Values estimated by a neural network for possibly hypothetical materials (not simulated directly).

ZrCr2 on CdSe(0001) by ML-r²SCAN with HSE06 band edges (remark: this method failed a lab check) → Φ$_{Bn}$ -0.48 eV
Er$_{2}$Pt/α-Ga$_{2}$O$_{3}$(0001) interface by ML-r²SCAN with HSE06 band edges (remark: this method failed a lab check; 4f levels left out) → Φ$_{Bn}$ -0.07 eV
ScB$_{12}$/SiGe(110) interface by ML-r²SCAN with HSE06 band edges (remark: this method failed a lab check) → Φ$_{Bn}$ 0.61 eV
TaNi$_{2}$Ga/ZnS(001) interface by ML-r²SCAN with HSE06 band edges (remark: this method failed a lab check) → Φ$_{Bn}$ 1.25 eV
NiAs on 6H-SiC(0001) by ML-r²SCAN with HSE06 band edges (remark: this method failed a lab check) → Φ$_{Bn}$ 0.92 eV
TaCr2 on Ga2AsP(001) by ML-r²SCAN with HSE06 band edges (remark: this method failed a lab check) → Φ$_{Bn}$ 1.00 eV
PtGe$_{2}$/4H-SiC(0001) interface by ML-r²SCAN with HSE06 band edges (remark: this method failed a lab check) → Φ$_{Bn}$ 1.65 eV
ZrRuSi/6H-SiC(0001) interface by ML-r²SCAN with HSE06 band edges (remark: this method failed a lab check) → Φ$_{Bn}$ 0.94 eV
V$_{5}$Si$_{3}$/AlGaN$_{2}$(0001) interface by ML-r²SCAN with HSE06 band edges (remark: this method failed a lab check) → Φ$_{Bn}$ 1.40 eV
LaPt$_{5}$/Ge(111) interface by ML-r²SCAN with HSE06 band edges (remark: this method failed a lab check) → Φ$_{Bn}$ 0.68 eV
ZrOs/Si(111) interface by ML-r²SCAN with HSE06 band edges (remark: this method failed a lab check) → Φ$_{Bn}$ 0.29 eV
YNi/InAlAs$_{2}$(001) interface by ML-r²SCAN with HSE06 band edges (remark: this method failed a lab check) → Φ$_{Bn}$ 0.21 eV
HfIr3 on GaAs(001) by ML-r²SCAN with HSE06 band edges (remark: this method failed a lab check) → Φ$_{Bn}$ 0.56 eV
Na/4H-SiC(0001) interface by ML-r²SCAN with HSE06 band edges (remark: this method failed a lab check) → Φ$_{Bn}$ 1.23 eV
TiSb2 on β-Ga2O3(001) by ML-r²SCAN with HSE06 band edges (remark: this method failed a lab check) → Φ$_{Bn}$ -0.02 eV
Ta$_{3}$Sn/BeTe(110) interface by ML-r²SCAN with HSE06 band edges (remark: this method failed a lab check) → Φ$_{Bn}$ 1.73 eV